Estimated by a model fitted to DFT

| crystal | method | remark | interfacial work of separation [J m⁻²] |
|---|---|---|---|
| C2/m CuAl(001) with a Cmcm ScSi(010) overlayer | ML-estimated r²SCAN+rVV10 | - | 2.66 |
| Pm-3m PrHg(110) with a Cmcm ZrGe2(010) overlayer | ML-estimated r²SCAN+rVV10 | - | 2.24 |
| P63/mmc Cr2AlC(0001) on Pm-3n Mo3Ga(100) | ML-estimated r²SCAN+rVV10 | - | 5.19 |
| Pm-3m Pd3Sn(110) with a P63/m Nb3S4(10-10) overlayer | ML-estimated r²SCAN+rVV10 | - | 1.94 |
| Fm-3m Xe(100) with a P63/mmc V2AlC(10-10) overlayer | ML-estimated r²SCAN+rVV10 | this method failed a lab check: work of separation | 0.15 |
| Pm-3m CoAl(110) with a P63/mmc VP(10-10) overlayer | ML-estimated r²SCAN+rVV10 | - | 2.88 |
| Pnma CaTiO3(100) with a Fm-3m Ag(111) overlayer | ML-estimated r²SCAN+rVV10 | this method failed a lab check: work of separation | 0.77 |
| Pm-3m PbTiO3(100) with a Pm-3m NiAl(110) overlayer | ML-estimated r²SCAN+rVV10 | this method failed a lab check: work of separation | 1.47 |